Values estimated by a neural network for real and hypothetical materials (not simulated directly).

ML-r2SCAN+rVV10 gives Ce3SbTe2 (space group P-3m1) a spectral reflectance R(λ) at 633 nm of 29.2 %.
ML-r²SCAN predicts that trigonal Au<sub>2</sub>Ag<sub>16</sub>Al (space group #156) has a spectral reflectance R(λ) at 633 nm of 91.3 %.
ML-r²SCAN predicts that orthorhombic PdTi<sub>6</sub>C<sub>4</sub> (space group #63) has a spectral reflectance R(λ) at 633 nm of 46.2 %.
ML-r²SCAN gives tetragonal AlZr<sub>2</sub>Au (space group #123) a spectral reflectance R(λ) at 633 nm of 54.6 %.
ML-r²SCAN gives orthorhombic TlGd (space group #57) a spectral reflectance R(λ) at 633 nm of 56.3 %.
ML-r²SCAN predicts that rhombohedral Ni<sub>8</sub>PdSr<sub>3</sub> (space group #166) has a spectral reflectance R(λ) at 633 nm of 58.0 %.
ML-r²SCAN predicts that tetragonal Sn<sub>9</sub>Zr<sub>6</sub>As<sub>4</sub>P<sub>9</sub> (space group #83) has a spectral reflectance R(λ) at 633 nm of 54.2 %.
ML-r²SCAN gives orthorhombic Zn<sub>2</sub>Au<sub>3</sub>Ac (space group #63) a spectral reflectance R(λ) at 633 nm of 64.0 %.